compound & space group & system & theory & remark & result \\
\hline
orthorhombic Ga$_3$AsTe$_2$S & Pmn2$_1$ & - & ML-r²SCAN and r²SCAN+rVV10 & - & electronic permittivity 9.1 \\
trigonal Nb$_2$Ta$_2$BC$_3$ & P$\bar{3}$m1 & - & ML-r2SCAN meta-GGA & - & bulk modulus 301 GPa \\
rhombohedral GaInZnSe$_4$ & R3m & In-on-Zn antisite & ML-r²SCAN with HSE06 band edges & further charges may be stable & transition level above valence band (+1/0) 1.21 eV \\
monoclinic ordered Mg$_{0.5}$Zn$_{0.5}$SeO$_4$ & P2$_1$/c & - & ML-r2SCAN meta-GGA & - & mean electron effective mass 0.48 m_e \\
Mg2Er on AlN(0001) & - & - & ML-r2SCAN meta-GGA & - & interface energy 1.08 J/m² \\
orthorhombic AgNiMg & Cmcm & - & ML-r²SCAN, quasi-harmonic to first order & - & mean linear thermal expansion at 300 K by r2SCAN 17.3 10⁻⁶/K \\
tetragonal Pd$_2$AgPSe$_4$ & I$\bar{4}$2m & (101) surface plane & ML-r2SCAN meta-GGA & - & surface energy 0.30 J/m2 \\
WSe$_2$(0001) covered by Ti$_2$AlC(0001) & - & - & ML-r²SCAN+rVV10 with HSE06 band edges & this method failed a lab check & electron barrier 0.57 eV \\
Mn in Al at 800 K & - & - & ML-r2SCAN meta-GGA & - & free energy of segregation to grain boundaries -0.09 eV \\
trigonal Mn$_3$Cr$_2$V$_4$ & P$\bar{3}$m1 & - & ML-r2SCAN meta-GGA & - & formation energy -0.10 eV/atom \\
hexagonal ZrSr$_2$O$_4$ & P$\bar{6}$2c & - & ML-r2SCAN meta-GGA & without LO-TO splitting & highest zone-center phonon frequency 702 cm-1 \\
trigonal Y$_9$AlCu$_7$SiIr$_6$ & P$\bar{3}$m1 & - & ML-r2SCAN meta-GGA & - & plasma energy in r2SCAN 2.78 eV \\
TiTa2B2 & P4/mbm & (221) surface & ML-RPBE & - & adsorption energy of N by RPBE -2.33 eV \\
orthorhombic Cd$_3$CoTe$_4$ & Fdd2 & - & ML-r²SCAN+rVV10 & - & predicted band gap 1.03 eV \\
BaDyAuTe3 & Cmcm & Au migration by the interstitial mechanism, charge: 1, path: the easiest & ML-HSE06 on a learned potential's paths & - & migration barrier 0.66 eV \\
Zn$_{0.25}$Mg$_{0.75}$S$_{0.4375}$Te$_{0.5625}$/MgTe$_{0.6875}$Se$_{0.3125}$ (substrate: CdTe(001)) & - & - & ML-HSE06+SOC & this method failed a lab check & hole barrier from the first layer into the second 0.19 eV \\
TaN(10$\bar{1}$0) (P$\bar{6}$2m)/ScSe(100) junction & - & - & ML-r²SCAN+rVV10 & this method failed a lab check & work of separation 2.68 J/m² \\
silicon aluminum lanthanum oxynitride glass (Al/(Si+Al+La) = 0.41, La/(Si+Al+La) = 0.08, N/(N+O) = 0.3) & - & - & an ML model of a learned potential & - & density 3.16 g/cm³ \\
monoclinic GdSeO$_4$Cl & Cc & - & ML-r2SCAN meta-GGA & - & hole mass 3.3 m_e \\
amorphous 57.8SiO$_2$-20.5La$_2$O$_3$-12ZrO$_2$-9.6HfO$_2$ (mol%) & - & - & ML-r²SCAN+rVV10 & a learned potential made the glass & formation energy -3.41 eV/atom \\
Zn$_{0.51}$In$_{0.36}$Ta$_{0.13}$O$_{1.375}$ glass & - & - & ML-r2SCAN meta-GGA & a learned potential made the glass & static dielectric constant 16.4 \\
RbGa6Ge & P-3m1 & - & ML-r²SCAN+rVV10 & - & bulk modulus 47.8 GPa \\
orthorhombic CaGe & P2$_1$2$_1$2$_1$ & (102) surface plane & ML-r2SCAN meta-GGA & - & work function 3.01 eV \\
orthorhombic CuPbAsS$_3$ & Pmn2$_1$ & (010) surface plane & ML-r²SCAN+rVV10 & - & ionization energy 5.12 eV \\